CuAlTe2 (space group I-42d), (211) surface, from the bulk band edges / ML-hybrid DFT (HSE06) / ionization potential (IP) 5.41 eV
BaMnSe2 (space group Cmcm), (130) surface, from the bulk band edges / ML-r²SCAN+rVV10 / ionization potential (IP) 4.38 eV
(110) TlIn2Te4 surface (space group P4/nnc), from the bulk band edges / ML-hybrid DFT (HSE06) / ionization potential (IP) 4.96 eV
(100) KRbCdGeTe4 surface (space group I-42m), from the bulk band edges / ML-hybrid DFT (HSE06) / ionization potential (IP) 5.63 eV
Be(NO3)F (space group R32), (10-10) surface, from the bulk band edges / ML-hybrid DFT (HSE06) / ionization potential (IP) 10.04 eV
(001) Si7H12Li2O11S surface (space group P-1), from the bulk band edges / ML-r²SCAN+rVV10 / ionization potential (IP) 6.31 eV
(110) calcium fluoride surface (space group P42/mnm), from the bulk band edges / ML-hybrid DFT (HSE06) / ionization potential (IP) 10.34 eV
(103) zinc diphosphide surface (space group P43212), from the bulk band edges / ML-hybrid DFT (HSE06) / ionization potential (IP) 5.80 eV
(001) CuNiF4 surface (space group P21/c), from the bulk band edges / ML-r²SCAN+U / ionization potential (IP) 7.43 eV
Cs2Al2O3(O2) (space group Cm), (11-2) facet, from the bulk band edges / ML-DFT (r2SCAN) / ionization potential (IP) 4.89 eV
TeAsP7Se4S7 (space group C2), (001) surface, from the bulk band edges / ML-r²SCAN+rVV10 / ionization potential (IP) 5.74 eV
(0001) Rb4ScHf2SnSbO12 surface (space group P3m1), from the bulk band edges / ML-DFT (r2SCAN) / ionization potential (IP) 4.11 eV
(2-1-16) LiMnI3 surface (space group R-3), from the bulk band edges / ML-hybrid DFT (HSE06) / ionization potential (IP) 6.84 eV
K2SiF6 (space group P-1), (011) surface, from the bulk band edges / ML-DFT (r2SCAN) / ionization potential (IP) 8.01 eV
(001) BePuF5 surface (space group C2/c), from the bulk band edges / ML-hybrid DFT (HSE06) / ionization potential (IP) 7.37 eV
MgPd(TiO3)2 (space group C2/c), (22-1) surface, from the bulk band edges / ML-r²SCAN+U / ionization potential (IP) 6.25 eV
(100) NiAl2S4 surface (space group P4122), from the bulk band edges / ML-r²SCAN+U / ionization potential (IP) 6.39 eV
(0001) lanthanum hexaferrite surface (space group P63/mmc), from the bulk band edges / ML-hybrid DFT (HSE06) / ionization potential (IP) 4.83 eV
SrCu2S2 (space group Pnma), (100) surface, from the bulk band edges / ML-DFT (r2SCAN) / ionization potential (IP) 3.39 eV
Sr3In2O6 (space group I4/mmm), (001) surface, from the bulk band edges / ML-DFT (r2SCAN) / ionization potential (IP) 4.61 eV
KGeB3 (space group Cmcm), (130) surface, from the bulk band edges / ML-hybrid DFT (HSE06) / ionization potential (IP) 3.89 eV
C4H6ON2S2 (space group P-1), (101) surface, from the bulk band edges / ML-hybrid DFT (HSE06) / ionization potential (IP) 6.36 eV
(112) Rb5CuI4 surface (space group I4/mmm), from the bulk band edges / ML-r²SCAN+rVV10 / ionization potential (IP) 2.92 eV
Mn2AlO4 (space group Pnma), (011) surface, from the bulk band edges / ML-hybrid DFT (HSE06) / ionization potential (IP) 5.50 eV
(102) ZnBeTe2 surface (space group I-42d), from the bulk band edges / ML-r²SCAN+rVV10 / ionization potential (IP) 5.42 eV
Bi4Nb2O11 (space group P-1), (101) surface, from the bulk band edges / ML-hybrid DFT (HSE06) / ionization potential (IP) 6.26 eV
BaSe3S4 (space group P3), (20-21) surface, from the bulk band edges / ML-hybrid DFT (HSE06) / ionization potential (IP) 5.64 eV
(100) Ba3PaV2O9 surface (space group Cm), from the bulk band edges / ML-hybrid DFT (HSE06) / ionization potential (IP) 3.28 eV
(110) K4Cu2Te2S surface (space group I-42m), from the bulk band edges / ML-hybrid DFT (HSE06) / ionization potential (IP) 3.65 eV
(010) Zn2BPN4 surface (space group Pc), from the bulk band edges / ML-DFT (r2SCAN) / ionization potential (IP) 5.95 eV
(011) wolframite-type gallium niobate surface, from the bulk band edges / ML-DFT (r2SCAN) / ionization potential (IP) 7.20 eV
(100) Mg2CdTeS2 surface (space group Cmc21), from the bulk band edges / ML-hybrid DFT (HSE06) / ionization potential (IP) 6.63 eV